Surrogate-model predictions

C [#227], Cr–Ge complex (Cr_{i}–Ge_{C}); ML-HSE (remark: shallow levels aren't counted); trap level Et − Ev (2+/1+) 1.71 eV